Every entry in this file is a machine-learned estimate of what the listed functional would return, not a calculated or measured result. Some random noise has been added.

Density functional theory with estimated r2SCAN meta-GGA puts the segregation energy per dopant atom for the C_i defect at the boundary between Si(111) and a film of LaIr5 (remark: an idealized interface) at -2.46 eV.
Using estimated HSE06 hybrid DFT, we find that the complex binding energy (energy cost of separating the pair) for neutral pair from neutral constituents for a Nb dopant on a Hf site next to a vanadium interstitial in m-hafnia is 1.5 eV.
The value we adopt for the estimated r2SCAN meta-GGA segregation energy (dopant energy at the best interface site minus that inside the semiconductor) of substitutional Ga at the interface that Ge(001) forms with Ta (remark: an idealized interface) is -0.4 eV.
When Cr(110) in contact with MgO(110) across an interface containing Mn at an areal density of 2.7 nm^-2 (remark: not checked against measurements) is treated with estimated r2SCAN meta-GGA, the film-substrate work of separation (including relaxation, with the impurity remaining on the surface where it is more stable) is 2.6 J/m².
Method: estimated r2SCAN meta-GGA; property: segregation energy (final minus initial energy as the dopant leaves the semiconductor interior for the best interface site); structure: the S_Si substitutional defect sitting between the Sn film and the Si(110) surface (remark: an idealized interface); value: about -2.04 eV.
Checked the estimated r2SCAN meta-GGA dopant segregation energy (positive if the dopant prefers the semiconductor interior to every interface site) for interstitial Mn at the interface of Si(110) with an overlayer of TiB (remark: an idealized interface) and got about -1.75 eV.
For a Ta substitutional on W next to the F interstitial (Ta_W–F_i) in 2H-tungsten(IV) selenide (P63/mmc, #194), the binding energy (positive if they attract) (between neutral defects) expected from estimated HSE06 hybrid DFT is about 0.7 eV.
The capture energy (drop in energy on adding one neutral interstitial to the neutral cluster) obtained with estimated HSE06 hybrid DFT for the Cu interstitial held at a vacancy decorated with one Si on adjacent substitutional sites in germanium (Ge) is 4.09 eV.
For a silver substitutional on aluminum adjacent to a silicon substitutional on nitrogen (AgAl–SiN) in wurtzite aluminum nitride, estimated HSE06 hybrid DFT gives the binding energy (> 0 is attractive) for neutral defects as about 3.1 eV.
The estimated r2SCAN meta-GGA number for the relaxed work of separation (impurity left on the energetically preferred surface) of an overlayer of Co(0001) on La2O3(0001) with C at 3.7 atoms per nm² at the buried interface (remark: not checked against measurements) is about 1.64 J/m².
System: an interface holding 2/3 ML of O between W(110) and Hf-terminated HfB2(0001) (remark: not checked against measurements); functional: estimated r2SCAN meta-GGA; relaxed work of adhesion: 1.4 J/m².
Estimated association energy for neutral defects (isolated defects minus complex) for a Re atom occupying a Zn lattice site next to a Cl interstitial defect in zincblende SZn (estimated HSE06 hybrid DFT): 3.8 eV.
With the estimated HSE06 hybrid DFT functional, the E_bind for neutral defects (positive if bound) for a pair made of the Sc interstitial and the Au interstitial (Sc_{i}–Au_{i}) in elemental silicon-I works out to 1.86 eV.
At the estimated r2SCAN meta-GGA level, the segregation energy (best interface site versus semiconductor bulk, negative values favour pile-up) for Se on a host lattice site at the interface that Si(001) forms with TiCu (remark: an idealized interface) is about -2.50 eV.
Within the estimated r2SCAN+rVV10 approximation, the relaxed separation energy per unit area for Sb(0001) in contact with LaPO4(010) across an interface containing 1 ML of Al (remark: this method failed a lab check: a work of adhesion's change between two substrates) takes the value 0.3 J/m².
